Ni80Ta8B12 amorphous alloy; ML-r²SCAN (remark: a learned potential made the glass); average distance between bonded atoms: 2.451 angstrom
a-BO1.348N0.101; ML-r2SCAN+rVV10 (remark: a learned potential made the glass); average distance between bonded atoms: 1.451 angstrom
a-Ge15Si58Te27; ML-r2SCAN+rVV10 (remark: a learned potential made the glass); average distance between bonded atoms: 2.460 angstrom
a-Si13B8C37H42 (2.327 g/cc); ML-r2SCAN+rVV10 (remark: a learned potential made the glass); average distance between bonded atoms: 1.741 angstrom
amorphous Sn88Ge12 oxide; ML-r2SCAN+rVV10 (remark: a learned potential made the glass); average distance between bonded atoms: 2.045 angstrom
a-Si28C38H34 (2.321 g/cc); ML-r2SCAN+rVV10 (remark: a learned potential made the glass); average distance between bonded atoms: 1.874 angstrom
amorphous Ni56Hf25Zn19 oxide; ML-r2SCAN+rVV10 (remark: a learned potential made the glass); average distance between bonded atoms: 2.073 angstrom
amorphous Ni83W11Cu6; ML-r²SCAN (remark: a learned potential made the glass); average distance between bonded atoms: 2.499 angstrom